These calculated values have been blurred a little, so none is exact

Calculations on Mg on Hf's site next to N on O's site in monoclinic HfO2 (P21/c) with approximate DFT-HSE06 (remark: the host may rearrange around Mg_Hf–N_O(+5); Mg_Hf–N_O(+5) may not be converged; the host may rearrange around Mg_Hf(+2); the host may rearrange around N_O(+6); N_O(+6) may not be converged) yield an association energy (Fermi level at the host's own trapped hole's level, positive = bound) of 1.14 eV.